Crystal	Space group	System	Method	Remark	Result
rhombohedral SrPbO₂	R3̄m, #166	-	ML-HSE06 hybrid DFT	-	formation energy -1.8 eV/atom
Ba2Sn3O8	C2/m	Bi on Sn's site	ML-HSE06 hybrid DFT	further charges may be stable	E(+/0) - E_VBM 2.5 eV
triclinic YCu₃O₆	P1̄, #2	Y_Cu + Cu_Y antisite pair, charge: 0	ML-r2SCAN meta-GGA	-	site-exchange energy for two neighboring atoms 2.3 eV
orthorhombic Na₃B₅O₉·H₂O	Pca2₁, #29	-	ML-r2SCAN meta-GGA	-	average electron effective mass 0.6 m_e
YCuTe2	P3m1	-	ML-r2SCAN and r2SCAN+rVV10	-	ion-clamped dielectric constant 11
Cu(111) on CaMoO4(001) (scheelite structure)	-	-	ML-r2SCAN+rVV10 with HSE06 band edges	-	electron Schottky barrier 0.6 eV
glassy Nb₀.₈₂Si₀.₁Ti₀.₀₈O₂.₄₁	-	-	ML-r2SCAN+rVV10	a learned potential made the glass	energy of formation -2.9 eV/atom
Pa3Ir3Sb4	I-43d	Sb vacancy, in the growth that favours it most	ML-r2SCAN with HSE06 band edges	further charges may be stable	defect formation energy with EF halfway between the VBM and CBM 2.3 eV
BaSi(PO4)2	C2/m	As on O's site	ML-HSE06 hybrid DFT	further charges may be stable	E(0/−) - E_VBM 4.0 eV
HfGa3 on O-terminated diamond(111)	-	-	ML-r2SCAN meta-GGA	-	energy per unit interface area -5.1 J/m^2
cubic GaHg₃	Pm3̄m, #221	-	ML-DFT (PBEsol)	-	formation energy 0.1 eV/atom
orthorhombic CsRbSc₂O₄	Pmmm, #47	-	ML-r2SCAN+rVV10	-	formation energy -3.0 eV/atom
trigonal Sr₃Ca₂Zn₁₀W₅N₂₀	P3m1, #156	-	ML-r2SCAN meta-GGA	-	predicted energy band gap 2.2 eV
1L-InSe supported on CoSi₂ (110)	-	-	ML-r2SCAN+rVV10 with HSE06 band edges	this method failed a lab check	electron Schottky barrier 0.5 eV
glassy Ge₀.₂Si₀.₁₂Te₀.₃₇Se₀.₃₁	-	-	ML-r2SCAN+D3	a learned potential made the glass	ΔEf -0.1 eV/atom
monoclinic K₃ZnB₅O₁₀	P2₁/c, #14	-	ML-HSE06 hybrid DFT	-	ion-clamped dielectric constant 2.3